Estimated by a model fitted to DFT

Immm K2PtS2(011) on Pa-3 RuS2(100)
functional: estimated r2SCAN+rVV10
work of separation (WoS): 0.44 J/m^2

orthorhombic Ag₃Sn(100)/trigonal CaZn₂P₂(0001) interface
functional: estimated r2SCAN+rVV10
remark: this method failed a lab check: work of separation
work of separation (WoS): 0.93 J/m^2